TiBe33Co15W2 in R-3m by ML-r²SCAN → interband contribution to ε2 at 2 eV 22.2